Values estimated by a neural network for real and hypothetical materials (not calculations).

Formula & Theory & Remark & φ$_{Bn}$ [eV] \\
\hline
ML GaTe supported on MoSi$_2$(110) & ML-r2SCAN+rVV10 with HSE06 band edges & this method failed a lab check & 0.49 \\